Surrogate-model predictions

ML-HSE06 run on bixbyite indium sesquioxide (Ia-3, cubic), sulfur-on-oxygen substitution paired with a tungsten-on-indium substitution (remark: shallow levels aren't counted) finished: (5+/3+) charge transition level below the CBM = 1.84 eV
surrogate HSE06 run on monoclinic HfO2 (P21/c), Hf on O's site next to Lu on Hf's site (remark: shallow levels aren't counted) finished: (0/-) charge transition level below the CBM = 1.54 eV
ML-estimated HSE06 run on 4H-carborundum (P6_3mc, hexagonal), lithium-on-silicon substitution paired with a vanadium-on-silicon substitution (remark: shallow levels aren't counted) finished: (0/-) charge transition level below the CBM = 2.17 eV
surrogate HSE06 run on α-quartz SiO2 (P3221), As on Si's site next to interstitial Na (remark: shallow levels aren't counted) finished: (0/2-) charge transition level below the CBM = 0.59 eV
surrogate HSE06 run on ZB gallium(III) arsenide, beryllium-on-gallium substitution paired with a fluorine-on-arsenic substitution (remark: shallow levels aren't counted) finished: (+/-) charge transition level below the CBM = 0.36 eV
ML-estimated HSE06 run on 2H-tungsten(IV) selenide, hafnium-on-tungsten substitution paired with a magnesium-on-tungsten substitution (remark: shallow levels aren't counted) finished: (0/-) charge transition level below the CBM = 1.29 eV
ML-estimated HSE06 run on β-Ga2O3 (C2/m), Ag on Ga's site next to Mo on Ga's site (remark: shallow levels aren't counted) finished: (-/2-) charge transition level below the CBM = 0.22 eV
ML-HSE06 run on ceria (CeO2) (Fm-3m), Fe on Ce's site next to Sn on Ce's site (remark: shallow levels aren't counted) finished: (-/2-) charge transition level below the CBM = 1 eV
ML-estimated HSE06 run on wurtzite GaN (P63mc), Cd on Ga's site next to K on Ga's site (remark: shallow levels aren't counted) finished: (2-/3-) charge transition level below the CBM = 1.16 eV
ML-estimated HSE06 run on cubic Sc2O3 (Ia-3), B on Sc's site next to P on O's site (remark: shallow levels aren't counted) finished: (7+/5+) charge transition level below the CBM = 4.82 eV
ML-estimated HSE06 run on rutile titania, aluminum-on-titanium substitution paired with a carbon interstitial defect (remark: shallow levels aren't counted) finished: (4+/3+) charge transition level below the CBM = 3.24 eV
surrogate HSE06 run on wurtzite ZnO (P63mc), La on Zn's site next to N on O's site (remark: shallow levels aren't counted) finished: (3+/+) charge transition level below the CBM = 2.46 eV
estimated HSE06 run on monoclinic zirconium oxide (P2_1/c, monoclinic), tungsten-on-zirconium substitution paired with a fluorine interstitial defect (remark: shallow levels aren't counted) finished: (-/2-) charge transition level below the CBM = 0.28 eV
estimated HSE06 run on cubic calcium difluoride (CaF2) (Fm-3m, cubic), carbon-on-fluorine substitution paired with a carbon interstitial defect (remark: shallow levels aren't counted) finished: (+/0) charge transition level below the CBM = 4.15 eV
ML-HSE06 run on α-stannous oxide (P4/nmm, tetragonal), copper-on-tin substitution paired with a germanium-on-tin substitution (remark: shallow levels aren't counted) finished: (0/-) charge transition level below the CBM = 0.32 eV
ML-estimated HSE06 run on hexagonal boron nitride, germanium-on-boron substitution paired with a silicon-on-boron substitution (remark: shallow levels aren't counted) finished: (0/-) charge transition level below the CBM = 1.17 eV